A fitted model's guesses for real and hypothetical materials (not first-principles results)

- KBr(100)/rhombohedral BaTiO3(11-20) heterojunction, fit 2: ML-r2SCAN+rVV10 with HSE06 band edges band offset VBM(KBr) − VBM(BaTiO3) -0.06 eV
- P3121 GeO2(10-10) on P63mc MgO(11-20): ML-r2SCAN+rVV10 with HSE06 band edges band offset VBM(GeO2) − VBM(MgO) -0.90 eV